Machine-learning estimates, not calculations

At the estimated r2SCAN+rVV10 level, Fm-3m Au(111) on Pm-3m YB6(111) shows an interfacial work of separation of 1.9 J/m2.

At the estimated r2SCAN+rVV10 level, tetragonal copper dialuminide (101)/orthorhombic BaCu2S2(001) (remark: this method failed a lab check: work of separation) shows an interfacial work of separation of 2.2 J/m2.

At the estimated r2SCAN+rVV10 level, cubic calcium fluoride (110)/orthorhombic indium vanadate (011) shows an interfacial work of separation of 0.5 J/m2.

At the estimated r2SCAN+rVV10 level, cubic niobium-germanium(110)/cubic VFeSb(110) (remark: this method failed a lab check: work of separation) shows an interfacial work of separation of 3.8 J/m2.

According to estimated r2SCAN+rVV10, orthorhombic Ir2Si(010)/cubic hafnium dodecaboride (110) has an interfacial work of separation of 4.8 J/m2.

According to estimated r2SCAN+rVV10, cubic TiIr3(100)/orthorhombic Bi2Al4O9(010) (remark: this method failed a lab check: work of separation) has an interfacial work of separation of 1.3 J/m2.

At the estimated r2SCAN+rVV10 level, P42/mnm IrO2(101) on Pm-3m HoTl(110) shows an interfacial work of separation of 3.9 J/m2.

According to estimated r2SCAN+rVV10, orthorhombic Ru4Si3(001)/tetragonal dizirconium silicide (101) has an interfacial work of separation of 4.1 J/m2.

At the estimated r2SCAN+rVV10 level, cubic trinickel silicide (110)/orthorhombic Fe3Al2Si4(010) shows an interfacial work of separation of 4.8 J/m2.

At the estimated r2SCAN+rVV10 level, Pm-3m MgPd(110) on Pnma ThSe2(100) (remark: this method failed a lab check: work of separation) shows an interfacial work of separation of 1 J/m2.

According to estimated r2SCAN+rVV10, cubic thallium chloride (100)/cubic copper tantalum sulfide (100) has an interfacial work of separation of 0.6 J/m2.

At the estimated r2SCAN+rVV10 level, monoclinic lutetium niobate (010)/trigonal CaZn2P2(0001) shows an interfacial work of separation of 0.6 J/m2.